Machine-learning estimates, not calculations

{"formula": "zinc-blende AsGa", "sg": "F-43m, no. 216", "case": "Ge_Ga-O_i pair", "xc": "ML-estimated HSE06", "binding energy for (Ge_Ga–O_i)[+] formed from Ge_Ga[+] + O_i[0] (energy cost of separating the pair) [eV]": 0.08}
{"formula": "CuAu-I ordered InGaAs2", "sg": "P-4m2", "case": "Zn on Ga's site next to Zr on Ga's site, an ordered alloy", "xc": "estimated HSE06", "binding energy for (Zn_Ga–Zr_Ga)[0] formed from Zn_Ga[−] + Zr_Ga[+] (energy cost of separating the pair) [eV]": 0.29}
{"formula": "wurtzite GaN", "sg": "P63mc, no. 186", "case": "As_Ga-Mg_Ga pair", "xc": "ML-estimated HSE06", "binding energy for (As_Ga–Mg_Ga)[−] formed from As_Ga[0] + Mg_Ga[−] (energy cost of separating the pair) [eV]": 0.19}
{"formula": "InP", "sg": "F-43m", "case": "Ru migration by the interstitial mechanism, zinc-blende, charge +2", "xc": "ML-predicted HSE06", "migration barrier [eV]": 1.43}
{"formula": "monoclinic O2Zr", "sg": "P21/c, no. 14", "case": "In_Zr-Sc_Zr pair", "xc": "ML-predicted HSE06", "binding energy for neutral defects (energy cost of separating the pair) [eV]": 1.02}
{"formula": "bixbyite In2O3", "sg": "Ia-3", "case": "F on O's site next to interstitial Fe", "xc": "ML-estimated HSE06", "remark": "shallow levels aren't counted", "E_CBM - E(2+/+) [eV]": 0.56}
{"formula": "zinc-blende CdTe", "case": "As_Te-Sn_Cd pair", "xc": "ML-estimated HSE06", "binding energy for (As_Te–Sn_Cd)[−] formed from As_Te[−] + Sn_Cd[0] (energy cost of separating the pair) [eV]": 0.4}
{"formula": "α-quartz SiO2", "sg": "P3221", "case": "As on Si's site next to interstitial Na", "xc": "estimated HSE06", "binding energy for (As_Si–Na_i)[2+] formed from As_Si[+] + Na_i[+] (energy cost of separating the pair) [eV]": -1.27}
{"formula": "2H-WS2", "sg": "P63/mmc", "case": "Cl on S's site next to interstitial K", "xc": "ML-predicted HSE06", "binding energy for (Cl_S–K_i)[+] formed from Cl_S[0] + K_i[+] (energy cost of separating the pair) [eV]": -0.04}
{"formula": "4H-CSi", "sg": "P63mc, no. 186", "case": "Be_C-F_i pair", "xc": "estimated HSE06", "binding energy for neutral defects (energy cost of separating the pair) [eV]": 4.06}
{"formula": "alpha-Al2O3", "sg": "R-3c", "case": "Mn on Al's site next to interstitial H", "xc": "estimated HSE06", "binding energy for (Mn_Al–H_i)[+] formed from Mn_Al[0] + H_i[+] (energy cost of separating the pair) [eV]": 0.36}
{"formula": "alpha-quartz GeO2", "sg": "P3121, no. 152", "case": "Ti_Ge-Na_i pair", "xc": "surrogate HSE06", "binding energy for Fermi energy at mid-gap (energy cost of separating the pair) [eV]": 0.15}